{"formula": "Nb13In3", "sg": "Fm-3", "case": "(312) surface", "xc": "ML-r2SCAN meta-GGA", "work function [eV]": 3.9}
{"formula": "stack of two HfTiSe4 monolayers", "xc": "ML-r2SCAN+rVV10", "remark": "this method failed a lab check", "work of separation [J/m²]": 0.31}
{"formula": "Si25.6Al13.4Hf1.6O29.1N30.3 glass", "xc": "ML-r2SCAN meta-GGA", "remark": "a learned potential made the glass", "static dielectric constant": 8}
{"formula": "alpha-pentalithium gallate", "case": "F at the O position (F_O)", "xc": "ML-HSE06 hybrid DFT", "remark": "further charges may be stable", "transition level above valence band (+1/0) [eV]": 4.7}